Surrogate-model predictions

hexagonal Dy(0001)/hexagonal AlB2(0001) was studied in ML-r2SCAN+rVV10, where its work of separation equals 4.5 J m-2.
a film of Hf(0001) on TiO2(001) (anatase type) was studied in ML-r2SCAN+rVV10 (remark: this method failed a lab check: a work of adhesion's change between two substrates), where its work of separation equals 2.7 J m-2.
orthorhombic Ir2Si(100)/cubic Rh(110) was studied in ML-r2SCAN+rVV10, where its work of separation equals 5.1 J m-2.
tetragonal WSi2(110)/hexagonal YB2(10-10) was studied in ML-r2SCAN+rVV10, where its work of separation equals 4.6 J m-2.
monoclinic TaS3(10-1)/tetragonal CaZnF4(112) was studied in ML-r2SCAN+rVV10 (remark: this method failed a lab check: work of separation), where its work of separation equals 0.3 J m-2.
Within ML-r2SCAN+rVV10, a film of RuAl(110) on SiC(10−10) (4H type) (remark: this method failed its lab check) is found to have a work of separation of 3.3 J m-2.
cubic NbC(100)/cubic Cu3VSe4(110) was studied in ML-r2SCAN+rVV10 (remark: this method failed a lab check: work of separation), where its work of separation equals 1 J m-2.
Within ML-r2SCAN+rVV10, cubic ErSb(100)/hexagonal CaAgAs(10-10) (remark: this method failed a lab check: work of separation) is found to have a work of separation of 1.3 J m-2.
hexagonal ZrNi3(10-10)/tetragonal NbGa3(001) was studied in ML-r2SCAN+rVV10, where its work of separation equals 3.9 J m-2.
Within ML-r2SCAN+rVV10, rhombohedral PtCoO2(0001)/tetragonal CuInS2(101) (remark: this method failed a lab check: work of separation) is found to have a work of separation of 2.9 J m-2.
Within ML-r2SCAN+rVV10, cubic InTe(111)/orthorhombic TiB(101) is found to have a work of separation of 2.7 J m-2.
Within ML-r2SCAN+rVV10, cubic Ti3AlN(110)/cubic HfB12(110) is found to have a work of separation of 5.8 J m-2.
Within ML-r2SCAN+rVV10, orthorhombic PtSi(100)/W(111) [Pm-3n] is found to have a work of separation of 5.4 J m-2.
cubic Pt(100)/orthorhombic FeSe2(101) was studied in ML-r2SCAN+rVV10 (remark: this method failed a lab check: work of separation), where its work of separation equals 2.3 J m-2.
Within ML-r2SCAN+rVV10, tetragonal CoSn2(110)/cubic Be2C(111) (remark: this method failed a lab check: work of separation) is found to have a work of separation of 0.9 J m-2.
Within ML-r2SCAN+rVV10, Pm-3m YbHg(110) on Pnma TiB(210) is found to have a work of separation of 2.2 J m-2.